Predictions of a model fitted to DFT for known or invented materials:

KNa16O16Rb7Te8 (P-1) by ML-r2SCAN -> effective hole mass 6.4 m0
BaF18Pb2SiZn2 (P312) by ML-r2SCAN -> effective hole mass 11.2 m0